Estimates for ideal, clean interfaces

1. MnPd(001) (P4/mmm) on a lead zirconate (001) (Pbam) substrate: ML-predicted r2SCAN+rVV10 (remark: this method failed a lab check: work of separation) interfacial work of separation 1.64 J m⁻²
2. thorium(110) (Fm-3m) on a K2PtS2(011) (Immm) substrate: ML-predicted r2SCAN+rVV10 (remark: this method failed a lab check: work of separation) interfacial work of separation 0.83 J m⁻²
3. AgMg(110) on LaGaO3(120) (orthorhombic perovskite structure): ML-predicted r2SCAN+rVV10 (remark: this method failed a lab check: a work of adhesion's change between two substrates) interfacial work of separation 1.27 J m⁻²
4. titanium digermanide (010) (Fddd) on a MgAl2C2(0001) (P-3m1) substrate: ML-predicted r2SCAN+rVV10 (remark: this method failed a lab check: work of separation) interfacial work of separation 1.23 J m⁻²
5. zirconium ditelluride (0001) (P-3m1) on a titanium dioxide (101) (I41/amd) substrate: ML-predicted r2SCAN+rVV10 (remark: this method failed a lab check: work of separation) interfacial work of separation 0.3 J m⁻²
6. iron monoboride (001) (Pnma) on a gallium nitride (100) (F-43m) substrate: ML-predicted r2SCAN+rVV10 (remark: this method failed a lab check: work of separation) interfacial work of separation 3.84 J m⁻²
7. lutetium(0001) (P63/mmc) on a Ge4As2Te7(0001) (R-3m) substrate: ML-predicted r2SCAN+rVV10 (remark: this method failed a lab check: work of separation) interfacial work of separation 1.96 J m⁻²
8. yttrium disilicide (11-20) (P6/mmm) on a lanthanum monosulfide (100) (Fm-3m) substrate: ML-predicted r2SCAN+rVV10 interfacial work of separation 1.21 J m⁻²
9. LaPd3(111) (Pm-3m) on a thorium(111) (Fm-3m) substrate: ML-predicted r2SCAN+rVV10 interfacial work of separation 2.67 J m⁻²
10. Ir(001) on MoN(10−10) (δ-MoN structure): ML-predicted r2SCAN+rVV10 (remark: this method has passed no lab check, and failed one on pairs that react) interfacial work of separation 3.82 J m⁻²
11. C2/m CoGe(110) on Fm-3m Ag(110): ML-predicted r2SCAN+rVV10 interfacial work of separation 2.17 J m⁻²
12. rhodium(100) (Fm-3m) on an AgYTe2(001) (P-421m) substrate: ML-predicted r2SCAN+rVV10 (remark: this method failed a lab check: work of separation) interfacial work of separation 2.38 J m⁻²
13. P42/mnm RuO2(100) on Fm-3m Cu(111): ML-predicted r2SCAN+rVV10 interfacial work of separation 2.03 J m⁻²
14. vanadium(111) (Im-3m) on an indium nitride (0001)B (P63mc) substrate: ML-predicted r2SCAN+rVV10 (remark: this method failed a lab check: work of separation) interfacial work of separation 5.44 J m⁻²
15. tantalum diarsenide (20-1) (C2/m) on a sodium sulfide (111) (Fm-3m) substrate: ML-predicted r2SCAN+rVV10 (remark: this method failed a lab check: work of separation) interfacial work of separation 0.41 J m⁻²
16. ruthenium dioxide (100) (P42/mnm) on a chromium disilicide (10-10) (P6222) substrate: ML-predicted r2SCAN+rVV10 (remark: this method failed a lab check: work of separation) interfacial work of separation 4.05 J m⁻²
17. Ti8C5(01-15) (R-3m) on an AlTi4N3(0001) (P63/mmc) substrate: ML-predicted r2SCAN+rVV10 interfacial work of separation 3.95 J m⁻²
18. Mo2GaC(0001) (P63/mmc) on an yttrium disilicate (010) (C2/m) substrate: ML-predicted r2SCAN+rVV10 (remark: this method failed a lab check: work of separation) interfacial work of separation 1.32 J m⁻²
19. FeCo(110) (Pm-3m) on a dysprosium(0001) (P63/mmc) substrate: ML-predicted r2SCAN+rVV10 interfacial work of separation 3.45 J m⁻²
20. tantalum(110)/indium tantalate (010) stack: ML-predicted r2SCAN+rVV10 (remark: this method failed a lab check: a work of adhesion's change between two substrates) interfacial work of separation 3 J m⁻²
21. Ni3Sn4(001) (C2/m) on a SmRh(110) (Pm-3m) substrate: ML-predicted r2SCAN+rVV10 interfacial work of separation 2.41 J m⁻²
22. silver(111) (Fm-3m) on a hafnium trisulfide (001) (P21/m) substrate: ML-predicted r2SCAN+rVV10 (remark: this method failed a lab check: work of separation) interfacial work of separation 0.67 J m⁻²
23. yttrium scandate (100) (Pnma) on an yttrium fluoride (010) (Pnma) substrate: ML-predicted r2SCAN+rVV10 interfacial work of separation 1.44 J m⁻²
24. CaSnF6(01-12) (R-3) on a molybdenum diselenide (0001) (P63/mmc) substrate: ML-predicted r2SCAN+rVV10 interfacial work of separation 0.2 J m⁻²
25. palladium diantimonide (111) (Pa-3) on a Ta2AlC(0001) (P63/mmc) substrate: ML-predicted r2SCAN+rVV10 interfacial work of separation 3.37 J m⁻²
26. Fm-3m Al(100) on Fd-3m Si(100): ML-predicted r2SCAN+rVV10 (remark: this method failed a lab check: work of separation) interfacial work of separation 2.61 J m⁻²
27. PtSb(10-10) (P63/mmc) on a TaNi2(001) (I4/mmm) substrate: ML-predicted r2SCAN+rVV10 interfacial work of separation 2.75 J m⁻²
28. niobium arsenide (101) (I41md) on a TmAu(110) (Pm-3m) substrate: ML-predicted r2SCAN+rVV10 interfacial work of separation 2.66 J m⁻²
29. TbMg(111) (Pm-3m) on a strontium selenide (100) (Fm-3m) substrate: ML-predicted r2SCAN+rVV10 (remark: this method failed a lab check: work of separation) interfacial work of separation 0.92 J m⁻²
30. hafnium monosilicide (210) (Pnma) on a cadmium diphosphide (100) (Pna21) substrate: ML-predicted r2SCAN+rVV10 (remark: this method failed a lab check: work of separation) interfacial work of separation 1.36 J m⁻²
31. P6/mmm TiB2(10-11) on P63/mmc Ru(0001): ML-predicted r2SCAN+rVV10 interfacial work of separation 4.58 J m⁻²
32. P6/mmm MgB2(10-11) on P-6m2 NbN(10-10): ML-predicted r2SCAN+rVV10 interfacial work of separation 2.41 J m⁻²